A fitted model's guesses:

When melt-quenched amorphous Si–O (85 at.% Si and 15 at.% O, 1.986 g/cc) is calculated with ML-DFT-r2SCAN (remark: a learned potential made the glass), the static relative permittivity εr is 12.
When Mn4CsAsTe3 (Amm2) is calculated with ML-r2SCAN+rVV10, the modulus of rigidity (G) is 11 GPa.
We ran ML-r2SCAN+rVV10 on melt-quenched amorphous tantalum zinc oxide (Zn/(Ta+Zn) = 0.15) (remark: a learned potential made the glass) and found that its tensile modulus is 93 GPa.
When VRh on BeTe(001) is calculated with ML-DFT-r2SCAN, the areal energy density of the interface is 0.9 J m-2.
When C on Se's site in ZrSe2 (P-3m1) is calculated with ML-r2SCAN+rVV10 with HSE06 band edges (remark: further charges may be stable), the (-/0) defect level above the top of the valence band is 0.2 eV.
When GaScTe2 (R-3m) is calculated with ML-r2SCAN+rVV10, the modulus of rigidity (G) is 29 GPa.
We ran ML-PBEsol+SOC on Al7Sr2 (P-3m1) and found that its resistivity ρ at 300 K is 25 μΩ·cm.
When Cu3Bi4As2O14 (P-1) is calculated with ML-DFT-r2SCAN, the modulus of rigidity (G) is 40 GPa.
We ran ML-HSE06+SOC on the Zn0.75Cd0.25S0.0625Te0.9375/In0.5Al0.1875Ga0.3125As interface, coherently strained to (001)-oriented InP (remark: this method failed a lab check) and found that its conduction band discontinuity ΔEc (positive if higher in the second layer) is -0.9 eV.
When Zr3Co deposited on Si(001), with Sn segregated at the interface is calculated with ML-r2SCAN with HSE06 band edges (remark: this method failed a lab check), the n-type Schottky barrier height is 0.3 eV.
We ran ML-r2SCAN+rVV10 on melt-quenched amorphous SiYON (24.2 at.% Si, 15.5 at.% Y, 37.4 at.% O and 22.9 at.% N) (remark: a learned potential made the glass) and found that its formation energy relative to the pure elements is -2.6 eV atom⁻¹.
When a Ba3GeO(010)/Lu2SiO5(20-1) stack is calculated with ML-r2SCAN+rVV10 with HSE06 band edges, the valence band discontinuity ΔEv (positive if higher in the film) is 5.0 eV.
We ran ML-DFT-r2SCAN on Ni3Pt4Al (I4/mmm) and found that its Drude plasma energy ħΩ_p is 4.6 eV.
We ran ML-DFT-r2SCAN on amorphous La60Te40 oxide (remark: a learned potential made the glass) and found that its static relative permittivity εr is 19.
When Al4Se3SF4 (Cm) is calculated with ML-DFT-r2SCAN, the mh* is 1.2 m₀.
We ran ML-r2SCAN with HSE06's shift on amorphous Ge90Sr10 oxide (remark: a learned potential made the glass; this method failed a lab check) and found that its estimated Tauc gap is 4.5 eV.
We ran ML-DFT-r2SCAN on PtNaKO2 (P21/m) and found that its electronic dielectric constant is 4.1.
When H_i in HZO (HfZrO4) (P-1) (in the growth that favours it most) is calculated with ML-r2SCAN with HSE06 band edges (remark: further charges may be stable), the formation energy ΔEf with the Fermi level at the center of the bandgap is 0.8 eV.
When Ti8RbK3Cs32O34 (P-1) is calculated with ML-DFT-HSE06, the estimated band-gap energy is 3.2 eV.
We ran ML-r2SCAN with HSE06's shift on amorphous Ag13Ga13Se74 (remark: a learned potential made the glass; this method failed a lab check) and found that its estimated Tauc gap is 0.9 eV.
We ran ML-r2SCAN+rVV10 with HSE06 band edges on a SnO(001)/SnTe(100) stack and found that its valence band discontinuity ΔEv (positive if higher in the film) is -0.3 eV.
When the (001) surface plane of CuCa2F6 (Cmce) (from the bulk band edges) is calculated with ML-DFT-r2SCAN, the ionization potential is 7.5 eV.
We ran ML-r2SCAN+rVV10 on CuAu(101) on C(111) (diamond structure) (remark: this method failed a lab check) and found that its interface separation energy is 1.1 J m-2.
We ran ML-DFT-r2SCAN on BiCa8Sr7P7F12 (P-1) and found that its average electron effective mass is 0.7 m₀.
When migration of the lanthanum interstitial in Bi3AuLa5 (P63/mcm) (path: the easiest) is calculated with ML-r2SCAN+rVV10 on a learned potential's paths, the barrier height for migration is 0.5 eV.
When CoSr2N3 (Immm) is calculated with ML-DFT-r2SCAN, the Drude plasma energy ħΩ_p is 1.8 eV.
When melt-quenched amorphous silicon aluminum strontium oxide (Al/(Si+Al+Sr) = 0.04, Sr/(Si+Al+Sr) = 0.03) is calculated with ML-r2SCAN with HSE06's shift (remark: a learned potential made the glass; this method failed a lab check), the estimated Tauc gap is 7.5 eV.
When Ru2SrSi2 (I4/mmm) is calculated with ML-DFT-r2SCAN, the modulus of rigidity (G) is 63 GPa.
When melt-quenched amorphous Ni–B–C (17 at.% Ni, 26 at.% B and 57 at.% C, 2.629 g/cc) is calculated with ML-DFT-r2SCAN (remark: a learned potential made the glass), the static relative permittivity εr is 16.
We ran ML-HSE06+SOC on the In0.375Ga0.625P0.5Sb0.5/In0.4375Ga0.5625As interface, coherently strained to (110)-oriented InP (remark: this method failed a lab check) and found that its conduction band discontinuity ΔEc (positive if higher in the second layer) is -0.6 eV.
When a ZnAl2O4(100)/IrSb3(110) stack is calculated with ML-r2SCAN+rVV10 with HSE06 band edges, the valence band discontinuity ΔEv (positive if higher in the film) is -3.9 eV.
We ran ML-DFT-r2SCAN on Nb2Ni2GePt (I4/mmm) and found that its modulus of rigidity (G) is 78 GPa.